crystal  symmetry  system  functional  remark  result
MgHgI  P3m1  -  ML-DFT-HSE06  -  estimated band gap 0.00 eV
orthorhombic magnesium tin nitride  -  point defect Co_{Sn}  ML-DFT-HSE06  further charges may be stable  ε(0/-1) − Ev 1.27 eV
Hf2Pd4GaSi3  P-4m2  -  ML-DFT-r2SCAN  -  estimated band gap 0.00 eV
Au(001) on top of PtSi(111)  -  -  ML-r2SCAN+rVV10  this method failed a lab check  work of interfacial separation per unit area 2.40 J m-2
TiO(TeO3)  Pnma  -  ML-DFT-HSE06  -  estimated band gap 3.72 eV
Al2Cd5Se8  I-4m2  -  ML-r2SCAN+rVV10  -  modulus of rigidity 16.8 GPa
CrMnLaCaO6  Pc  -  ML-r2SCAN+U  -  conduction-band effective mass 1.43 m₀
PtGa2 on H-terminated diamond(111)  -  -  ML-r2SCAN with HSE06 band edges  this method failed a lab check  Ec − EF at the interface 4.80 eV